Surrogate-model predictions

formula & symmetry & case & functional & remark & result \\
\hline
hexagonal BN & - & Al_B-Cu_i complex & surrogate HSE06 & shallow levels aren't counted & ε(0/-1) above the valence band maximum 4 eV \\
rutile TiO2 & - & first-neighbour pair formed by O at an interstitial site and the Cr_i defect & ML-estimated HSE06 & - & binding energy of the pair in charge state 0 0.56 eV \\
4H-SiC & - & Ge_Si substitutional defect in the first coordination shell of the Zn_Si substitutional defect & estimated HSE06 & - & stabilization energy of the pair in Ge_Si(0) + Zn_Si(+1) → Ge_Si–Zn_Si(+1) -0.08 eV \\
Hf0.5Zr0.5O2 in hafnia's polar orthorhombic form, with Hf and Zr in alternate (001) planes & - & Zr vacancy beside an Al_Hf substitution & surrogate HSE06 & - & binding energy (positive if they attract) (between neutral defects) 1.06 eV \\
monoclinic HfO2 & - & nearest-neighbor pair of substitutional yttrium on the hafnium sublattice and selenium substituting for oxygen & ML-predicted HSE06 & - & defect-pair binding energy for Se_O(+2) + Y_Hf(-1) → Se_O–Y_Hf(+1) 0.75 eV \\
wurtzite ZnO & - & N_O + V_O complex in charge state +3 & ML-predicted r2SCAN & - & migration energy 1.48 eV \\
bixbyite Sc2O3 & - & complex of Sn at a Sc site and interstitial Co & surrogate HSE06 & shallow levels aren't counted & ε(-1/-2) above the valence band maximum 5.4 eV \\
InGaZnO4 & P2/m & As_Zn-Zn_Ga pair, an ordered alloy & surrogate HSE06 & - & binding energy (positive if they attract) (between neutral defects) 2.86 eV \\
α-quartz SiO2 & - & nearest-neighbor pair of a Na_i interstitial and interstitial fluorine & ML-estimated HSE06 & shallow levels aren't counted & transition level above valence band (0/-2) 7.52 eV \\
wurtzite AlN & - & complex of Ge on the Al site and a Nb_Al substitution & ML-estimated HSE06 & - & complex binding energy for total charge +1 0.13 eV \\
periclase (MgO) & - & Fe on Mg's site next to Nb on Mg's site & ML-HSE06 & - & binding energy (positive if they attract) (Fe_Mg(0) + Nb_Mg(0) → Fe_Mg–Nb_Mg(0)) 0.53 eV \\
β-Ga2O3 & C2/m & complex of Al replacing a Ga atom and substitutional Mo on the Ga sublattice & ML-estimated HSE06 & - & complex binding energy for total charge +3 -0.08 eV \\
α-GaN & - & substitutional As on the N sublattice paired with K replacing a Ga atom & ML-HSE06 & - & binding energy (positive if they attract) (As_N(0) + K_Ga(-2) → As_N–K_Ga(-2)) -0.08 eV \\
ZrO2 & - & interstitial Mn [0], tetragonal & ML-estimated r2SCAN & - & long-range migration barrier 1.38 eV \\
orthorhombic Si2N2O & - & Al_Si-Li_i complex & ML-predicted HSE06 & shallow levels aren't counted & transition level below conduction band (0/-2) 0.78 eV \\
bromellite (BeO) & - & Y on Be's site next to interstitial C & surrogate HSE06 & - & fixed-charge binding energy for Y_Be(-1) + C_i(-2) → Y_Be–C_i(-3) 1.7 eV \\